Surrogate-model predictions

polar orthorhombic HfO2, substitutional tantalum on the hafnium sublattice beside phosphorus on the hafnium site
functional: surrogate HSE06
binding energy (positive if they attract) (P_Hf(-3) + Ta_Hf(-5) → P_Hf–Ta_Hf(-8)): -0.8 eV